Estimated by a model fitted to DFT

bixbyite Sc2O3 [Ia-3, No. 206], migration of the Cd(Sc)–Vac(Sc) pair, q = -3 by ML-estimated r²SCAN => migration barrier 2.4 eV
cubic BAs [F-43m, No. 216], nickel interstitial paired with yttrium substituting for boron by estimated HSE (remark: shallow levels aren't counted) => transition level above valence band (+1/0) 0.01 eV
periclase (MgO), lanthanum substituting for magnesium paired with calcium substituting for magnesium by ML-predicted HSE (remark: shallow levels aren't counted) => transition level below conduction band (+1/0) 0.09 eV
wurtzite AlN, hydrogen interstitial paired with tantalum substituting for aluminum by ML-predicted HSE => binding energy (positive if they attract) (Ta_Al(+1) + H_i(-1) → Ta_Al–H_i(0)) 1.48 eV
corundum (Al2O3), beryllium interstitial paired with chlorine substituting for oxygen by surrogate HSE => binding energy (positive if they attract) (Cl_O(+1) + Be_i(0) → Cl_O–Be_i(+1)) 0.38 eV
monoclinic ZrO2 [P21/c], Cl on O's site next to P on O's site by ML-HSE => binding energy (positive if they attract) (Cl_O(+1) + P_O(+3) → Cl_O–P_O(+4)) 0.29 eV
hexagonal La2O3 [P-3m1, No. 164], antimony substituting for lanthanum paired with carbon substituting for lanthanum by estimated HSE => binding energy (positive if they attract) (C_La(+1) + Sb_La(0) → C_La–Sb_La(+1)) 1.07 eV
Ge-I, substitutional oxygen impurity paired with a substitutional carbon impurity by estimated HSE => binding energy (positive if they attract) (Fermi level at the conduction band's bottom) 0.8 eV
m-HfO2, manganese interstitial paired with the copper interstitial by surrogate HSE => binding energy (positive if they attract) (Cu_i(+1) + Mn_i(0) → Cu_i–Mn_i(+1)) 0.47 eV
ZrSiO4 [I41/amd], Br on O's site next to a vacancy of Si by surrogate HSE (remark: shallow levels aren't counted) => transition level above valence band (-1/-3) 3 eV
CuAu-I ordered In0.5Ga0.5As [P-4m2, No. 115], nitrogen interstitial paired with tungsten substituting for gallium, long-range-ordered alloy by ML-predicted HSE => binding energy (positive if they attract) (W_Ga(+1) + N_i(0) → W_Ga–N_i(+1)) 0.88 eV
cubic BN, silicon substituting for nitrogen paired with cadmium substituting for boron by ML-predicted HSE => binding energy (positive if they attract) (Cd_B(-1) + Si_N(+1) → Cd_B–Si_N(0)) 1.84 eV
zinc-blende GaAs [F-43m], Ti on Ga's site next to interstitial Ga by ML-estimated HSE (remark: shallow levels aren't counted) => transition level above valence band (+3/+2) 0.28 eV
sphalerite (ZnS), carbon interstitial paired with carbon substituting for zinc by estimated HSE => binding energy (positive if they attract) (C_Zn(0) + C_i(-2) → C_Zn–C_i(-2)) 2.75 eV
HfZrO4 [Pc], Fe on Zr's site next to Mg on Zr's site, an ordered alloy by estimated HSE => binding energy (positive if they attract) (Fe_Zr(+1) + Mg_Zr(0) → Fe_Zr–Mg_Zr(+1)) 0.6 eV
beta-Ga2O3 [C2/m, No. 12], native oxygen interstitial paired with the manganese interstitial by ML-HSE (remark: shallow levels aren't counted) => transition level above valence band (0/-1) 3.44 eV
beta-Si3N4, strontium substituting for silicon paired with selenium substituting for nitrogen by estimated HSE => binding energy (positive if they attract) (Se_N(-1) + Sr_Si(-2) → Se_N–Sr_Si(-3)) -0.22 eV
low quartz (SiO2), strontium substituting for silicon paired with arsenic substituting for oxygen by surrogate HSE (remark: shallow levels aren't counted) => transition level above valence band (-2/-3) 6.11 eV
4H-SiC, zinc substituting for silicon paired with chlorine substituting for carbon by ML-predicted HSE => binding energy (positive if they attract) (Cl_C(+3) + Zn_Si(-2) → Cl_C–Zn_Si(+1)) 3.84 eV
cubic Y2O3, manganese interstitial paired with carbon substituting for oxygen by ML-HSE => binding energy (positive if they attract) (C_O(+2) + Mn_i(+1) → C_O–Mn_i(+3)) 1.02 eV
sinoite (Si2N2O), lithium interstitial paired with a nitrogen vacancy defect by ML-HSE => binding energy (positive if they attract) (between neutral defects) 4.46 eV
α-quartz GeO2 [P3121, No. 152], strontium substituting for germanium paired with magnesium substituting for germanium by surrogate HSE (remark: shallow levels aren't counted) => transition level above valence band (0/-1) 2.71 eV
diamond cubic Si, lithium interstitial paired with a substitutional magnesium impurity by estimated HSE => binding energy (positive if they attract) (Mg_Si(0) + Li_i(+1) → Mg_Si–Li_i(+1)) 0.53 eV
zinc-blende Si0.5Ge0.5, tungsten substituting for germanium paired with tin substituting for silicon, long-range-ordered alloy by estimated HSE => binding energy (positive if they attract) (Sn_Si(0) + W_Ge(+2) → Sn_Si–W_Ge(+2)) 0.23 eV